Estimates for ideal, clean interfaces

Q: What does ML-estimated r2SCAN+rVV10 give for a LaSn3(110)/ScPt3(100) junction?
A: The ideal work of separation (W_sep) is 3.1 J m⁻².

Task: estimate the ML-estimated r2SCAN+rVV10 result for a Na(110)/Ir2P(111) junction.
Answer: ideal work of separation (W_sep) 1.83 J m⁻²

Task: estimate the ML-estimated r2SCAN+rVV10 result for a Zr2InN(0001)/FeB(210) junction.
Answer: ideal work of separation (W_sep) 4.39 J m⁻²

Q: What does ML-estimated r2SCAN+rVV10 give for a Nb(110)/V3B4(112) junction?
A: The ideal work of separation (W_sep) is 5.2 J m⁻².